ML-r²SCAN gives the (100) surface of TaSb2O7 [Pa-3] a surface energy of 0.40 J/m2. ML-r²SCAN gives CoFeSi2(001) surface [P2_1] a surface energy of 2.24 J/m2.